ML-r²SCAN with HSE06 band edges predicts that VH2 on Si(001) (remark: this method failed a lab check) has an electron barrier height of 0.4 eV. ML-r²SCAN with HSE06 band edges predicts that Zr on 4H-SiC(000-1) (remark: this method failed a lab check) has an electron barrier height of 1.0 eV. ML-r²SCAN with HSE06 band edges predicts that a NiSi/SiGe (110) Schottky contact (remark: this method failed a lab check) has an electron barrier height of 0.7 eV. ML-r²SCAN with HSE06 band edges predicts that a NbIr3/O-terminated diamond (110) Schottky contact (remark: this method failed a lab check) has an electron barrier height of 3.6 eV. ML-r²SCAN with HSE06 band edges gives Zr6FeAl2 on CdS(000-1) (remark: this method failed a lab check) an electron barrier height of 0.2 eV. ML-r²SCAN with HSE06 band edges predicts that Hf2Ga3 on Si(111) (remark: this method failed a lab check) has an electron barrier height of 0.4 eV. ML-r²SCAN with HSE06 band edges predicts that a HfMo2/InAlP2 (001) Schottky contact (remark: this method failed a lab check) has an electron barrier height of 0.9 eV. ML-r²SCAN with HSE06 band edges predicts that Zr2Cu on GaN(000-1) (remark: this method failed a lab check) has an electron barrier height of 0.2 eV.